The following values are all machine-learning estimates of the named functional's results, rather than calculations or measurements. Some random noise has been added.

ML-estimated hybrid DFT (HSE06) predicts the total complex binding energy (summed formation energies of the neutral constituents minus that of the neutral cluster) for a dopant-vacancy complex of composition CSn2V in diamond-cubic Ge (Fd-3m) to be 1.3 eV.
Result for an extra hafnium atom between lattice sites at the interface that Si (001) forms with YH2 (remark: an idealized interface), ML-estimated DFT (r2SCAN) level, segregation energy: about -1.8 eV.
In the case of the complex formed by a Si-site vacancy and interstitial Cu in zinc blende SiGe (F4̄3m, ordered arrangement of the alloy atoms), the complex binding energy (energy released on pairing) for neutral pair from neutral constituents from ML-estimated hybrid DFT (HSE06) is about 3.3 eV.
The ML-estimated hybrid DFT (HSE06) data give the binding energy E_b (neutral pair from neutral constituents, energy released on pairing) for a scandium–tungsten defect pair (ScMo–WMo) in molybdenite (MoS2) (No. 194) as 0.5 eV.
For antimony substituting for Si located at the Si (111)/Mo3Ge boundary (remark: an idealized interface), the best-site segregation energy expected from ML-estimated DFT (r2SCAN) is about -0.4 eV.
This section concerns the complex formed by interstitial Pd and interstitial Li (Pdᵢ–Liᵢ) in anatase TiO₂, whose pairing energy (neutral defects, energy cost of separating the pair) in ML-estimated hybrid DFT (HSE06) is about 0.6 eV.
The total vacancy-dopant binding energy for a monovacancy with two P and one Be substituted in its first shell in diamond cubic Si (Fd-3m) (remark: all defects neutral), according to ML-estimated hybrid DFT (HSE06), is 4.87 eV.
The predicted relaxed adhesion energy (work per area to split the interface, minimized over which surface keeps the impurity) for the Cu (111)/B-terminated NbB2 (0001) interface with 1.1e15 hydrogen atoms per square centimetre (remark: this method has passed no lab check, and failed one on pairs that react), using ML-estimated r2SCAN+rVV10, is 1.18 J/m^2.
For the relaxed work of adhesion for the Pt (001)/ZnO (10-10) boundary decorated with sulfur impurities at 3.6e14 cm⁻² (remark: not checked against measurements), the ML-estimated DFT (r2SCAN) value is about 0.3 J/m^2.
In this work, the pairing energy (neutral defects, positive = bound) for a Pt substitutional neighboring a Ga substitutional in Ge at the ML-estimated hybrid DFT (HSE06) level is about 0.4 eV.
Within ML-estimated DFT (r2SCAN), the interfacial work of separation for the CuZn (110)-on-Ni2Si (210) interface carrying an amount of fluorine equivalent to 1/4 ML (remark: not checked against measurements) comes to about 1.5 J/m^2.
Modelling interstitial Mn next to interstitial S in diamond-cubic Ge (Fd-3m) with ML-estimated hybrid DFT (HSE06), one finds that the E_bind (neutral pair from neutral constituents, energy released on pairing) is 1.60 eV.
In ML-estimated hybrid DFT (HSE06), the Eb (> 0 is attractive) for neutral pair from neutral constituents associated with Cr on Si's site next to Cr on Si's site in zinc-blende SiGe (F-43m, an ordered alloy) is 0.2 eV.
Checked the ML-estimated DFT (r2SCAN) segregation energy (negative when the best interface site is more stable than a site inside the semiconductor) for the C_Ge substitutional defect where La meets Ge (001) (remark: an idealized interface) and got about -2.1 eV.
In the ML-estimated hybrid DFT (HSE06) description of W(i)-Pd(i) in alpha-gallium nitride, the pair binding energy (neutral pair from neutral constituents, energy released on pairing) is about 2.7 eV.
Property: segregation energy (final minus initial energy as the dopant leaves the semiconductor interior for the best interface site); system: hafnium at an interstitial site at the Si (111) face beneath a layer of ZrMo2 (remark: an idealized interface); ML-estimated DFT (r2SCAN) value: -2.40 eV.
